Approximate values from a learned model for real and hypothetical materials.

amorphous Si–Nb–Al–B–O–N (30.8 at.% Si, 2.1 at.% Nb, 1.8 at.% Al, 1.1 at.% B, 50.1 at.% O and 14.1 at.% N) was studied in ML-r2SCAN with HSE06's shift (remark: a learned potential made the glass; this method failed a lab check), where its estimated optical band gap (Tauc) equals 4.16 eV. Within ML-r2SCAN with HSE06's shift, amorphous InGeTeSe (atomic ratio In:Ge:Te:Se = 40:14:4:42) (remark: a learned potential made the glass; this method failed a lab check) is found to have an estimated optical band gap (Tauc) of 0.58 eV. amorphous GeAsSe (atomic ratio Ge:As:Se = 25:5:70) was studied in ML-r2SCAN with HSE06's shift (remark: a learned potential made the glass; this method failed a lab check), where its estimated optical band gap (Tauc) equals 1.73 eV. amorphous Si–Nb–Zr–Ti–O (21.8 at.% Si, 7.4 at.% Nb, 1.6 at.% Zr, 1.3 at.% Ti and 67.9 at.% O) was studied in ML-r2SCAN with HSE06's shift (remark: a learned potential made the glass; this method failed a lab check), where its estimated optical band gap (Tauc) equals 4.81 eV. Within ML-r2SCAN with HSE06's shift, amorphous LiGaTe (atomic ratio Li:Ga:Te = 33:29:38) (remark: a learned potential made the glass; this method failed a lab check) is found to have an estimated optical band gap (Tauc) of 1.64 eV. amorphous Al–Hf–Si–O (17.4 at.% Al, 13.8 at.% Hf, 5.1 at.% Si and 63.8 at.% O) was studied in ML-r2SCAN with HSE06's shift (remark: a learned potential made the glass; this method failed a lab check), where its estimated optical band gap (Tauc) equals 5.89 eV. Within ML-r2SCAN with HSE06's shift, amorphous Zr–La–Y–Hf–O (12.7 at.% Zr, 10.1 at.% La, 6.9 at.% Y, 6.5 at.% Hf and 63.8 at.% O) (remark: a learned potential made the glass; this method failed a lab check) is found to have an estimated optical band gap (Tauc) of 5.27 eV. Within ML-r2SCAN with HSE06's shift, amorphous Ta–Al–O–N (21.4 at.% Ta, 16.1 at.% Al, 32.5 at.% O and 30 at.% N) (remark: a learned potential made the glass; this method failed a lab check) is found to have an estimated optical band gap (Tauc) of 3.41 eV. Within ML-r2SCAN with HSE06's shift, amorphous Hf–Zr–Al–Y–O (14.8 at.% Hf, 9.5 at.% Zr, 9.1 at.% Al, 1.8 at.% Y and 64.9 at.% O) (remark: a learned potential made the glass; this method failed a lab check) is found to have an estimated optical band gap (Tauc) of 5.39 eV. Within ML-r2SCAN with HSE06's shift, amorphous TiTeS (atomic ratio Ti:Te:S = 47:47:6) (remark: a learned potential made the glass; this method failed a lab check) is found to have an estimated optical band gap (Tauc) of 1.72 eV. amorphous B–Hf–O (33.9 at.% B, 5.1 at.% Hf and 61 at.% O) was studied in ML-r2SCAN with HSE06's shift (remark: a learned potential made the glass; this method failed a lab check), where its estimated optical band gap (Tauc) equals 6.75 eV. amorphous Ti–Nb–O (21.2 at.% Ti, 10.4 at.% Nb and 68.4 at.% O) was studied in ML-r2SCAN with HSE06's shift (remark: a learned potential made the glass; this method failed a lab check), where its estimated optical band gap (Tauc) equals 4.04 eV. amorphous Hf38Ni31Zr31 oxide was studied in ML-r2SCAN with HSE06's shift (remark: a learned potential made the glass; this method failed a lab check), where its estimated optical band gap (Tauc) equals 4.80 eV. amorphous Si72Al24Mg4 oxide was studied in ML-r2SCAN with HSE06's shift (remark: a learned potential made the glass; this method failed a lab check), where its estimated optical band gap (Tauc) equals 6.73 eV. Within ML-r2SCAN with HSE06's shift, amorphous Si41Ba32K21Sr6 oxide (remark: a learned potential made the glass; this method failed a lab check) is found to have an estimated optical band gap (Tauc) of 5.38 eV. Within ML-r2SCAN with HSE06's shift, amorphous Mg45Y45Hf10 oxide (remark: a learned potential made the glass; this method failed a lab check) is found to have an estimated optical band gap (Tauc) of 5.19 eV.